Surrogate-model predictions

{"compound": "I41/amd YSi2(001) on Fm-3m NaCl(100)", "method": "estimated r2SCAN+rVV10", "remark": "this method failed a lab check: work of separation", "work of separation [J/m²]": 0.38}
{"compound": "Fe (110) on top of Mo5Si3 (101)", "method": "estimated r2SCAN+rVV10", "work of separation [J/m²]": 4.75}
{"compound": "Fm-3m Yb(111) on P-6c2 BaTiSi3O9(0001)", "method": "estimated r2SCAN+rVV10", "remark": "this method failed a lab check: work of separation", "work of separation [J/m²]": 1.62}
{"compound": "HfMo2 (110) on top of Nb3Ge (100)", "method": "estimated r2SCAN+rVV10", "work of separation [J/m²]": 4.78}
{"compound": "Ni5Ge3 (110) on top of TaTe2 (20-1)", "method": "estimated r2SCAN+rVV10", "work of separation [J/m²]": 1.21}
{"compound": "t-ZrO2 (101) on top of GaSe (0001) (P6_3/mmc)", "method": "estimated r2SCAN+rVV10", "work of separation [J/m²]": 0.48}
{"compound": "P4/mmm PdHg(101) on Fm-3m Co2MnSi(211)", "method": "estimated r2SCAN+rVV10", "work of separation [J/m²]": 2.75}
{"compound": "Nb3Te (111) on top of BaF2 (111)", "method": "estimated r2SCAN+rVV10", "remark": "this method failed a lab check: work of separation", "work of separation [J/m²]": 1.38}
{"compound": "ZrPtGe (001) on top of PbTe (100)", "method": "estimated r2SCAN+rVV10", "remark": "this method failed a lab check: work of separation", "work of separation [J/m²]": 1.35}
{"compound": "TaN (10-10) (P-62m) on top of Co2Si (001)", "method": "estimated r2SCAN+rVV10", "work of separation [J/m²]": 3.87}
{"compound": "TaN (10-11) (P-62m) on top of FeNi3 (110)", "method": "estimated r2SCAN+rVV10", "work of separation [J/m²]": 3.34}
{"compound": "Hf2Te (001) on top of Ti5Si3 (10-10)", "method": "estimated r2SCAN+rVV10", "work of separation [J/m²]": 2.56}
{"compound": "Sr (111) coating on Ta-terminated Ta2N (0001)", "method": "estimated r2SCAN+rVV10", "remark": "this method has passed no lab check, and failed one on pairs that react", "work of separation [J/m²]": 2.3}
{"compound": "NdCd (110) on top of BaAg5 (11-21)", "method": "estimated r2SCAN+rVV10", "work of separation [J/m²]": 1.73}
{"compound": "P21/m Ta2Se3(10-1) on P21/c Pd7Se2(100)", "method": "estimated r2SCAN+rVV10", "work of separation [J/m²]": 1.11}
{"compound": "I4/mmm TiGa3(112) on Pm-3m LaPb3(110)", "method": "estimated r2SCAN+rVV10", "work of separation [J/m²]": 1.54}
{"compound": "Ta2N (10-10) on top of Ba3SnO (110)", "method": "estimated r2SCAN+rVV10", "work of separation [J/m²]": 1.6}
{"compound": "Ag2BaS2 (0001) on top of Li2CeP2 (0001)", "method": "estimated r2SCAN+rVV10", "work of separation [J/m²]": 1.38}
{"compound": "PbCl2 (100) on top of CaTe (100)", "method": "estimated r2SCAN+rVV10", "work of separation [J/m²]": 0.44}
{"compound": "Ir (100) on top of CuInO2 (11-20)", "method": "estimated r2SCAN+rVV10", "remark": "this method failed a lab check: work of separation", "work of separation [J/m²]": 2.13}
{"compound": "MoGe2 (001) on top of Li2Se (110)", "method": "estimated r2SCAN+rVV10", "remark": "this method failed a lab check: work of separation", "work of separation [J/m²]": 0.87}
{"compound": "Ag (111) on top of Ti5Si3 (0001)", "method": "estimated r2SCAN+rVV10", "work of separation [J/m²]": 2.38}
{"compound": "Zn(0001) on MoSi-ended Mo3Si(001) (A15 structure)", "method": "estimated r2SCAN+rVV10", "remark": "this method has passed no lab check, and failed one on pairs that react", "work of separation [J/m²]": 2.53}
{"compound": "HfTe2 (0001) on top of Ca4Sb2O (001)", "method": "estimated r2SCAN+rVV10", "remark": "this method failed a lab check: work of separation", "work of separation [J/m²]": 0.43}
{"compound": "MoB2 (10-14) on top of LaScO3 (001)", "method": "estimated r2SCAN+rVV10", "remark": "this method failed a lab check: work of separation", "work of separation [J/m²]": 2.03}
{"compound": "Tc (10-11) on top of Ta (110)", "method": "estimated r2SCAN+rVV10", "work of separation [J/m²]": 5.79}
{"compound": "PtTe (0001) on top of TlInSe2 (100)", "method": "estimated r2SCAN+rVV10", "remark": "this method failed a lab check: work of separation", "work of separation [J/m²]": 0.34}
{"compound": "Cu2ZnGeTe4 (001) on top of ZrCoBi (100)", "method": "estimated r2SCAN+rVV10", "work of separation [J/m²]": 2.04}
{"compound": "GaP (110) on top of RuAs2 (010)", "method": "estimated r2SCAN+rVV10", "work of separation [J/m²]": 1.74}
{"compound": "HfS2 (0001) on top of Ag2GeS3 (100)", "method": "estimated r2SCAN+rVV10", "work of separation [J/m²]": 0.26}
{"compound": "InGa3N4 (010) [wurtzite (11-20)] on top of BiOBr (001)", "method": "estimated r2SCAN+rVV10", "work of separation [J/m²]": 0.56}
{"compound": "NbB2 (10-11) on top of Ca4As2O (001)", "method": "estimated r2SCAN+rVV10", "remark": "this method failed a lab check: work of separation", "work of separation [J/m²]": 1.07}